# Output of a DFT surrogate for real and hypothetical materials

A neutral Sc vacancy defect (Vac_Sc) in Al7ScN8 in Cm, no. 8 (Sc-rich) was studied in ML-DFT-r2SCAN, where its defect formation energy equals 9.43 eV.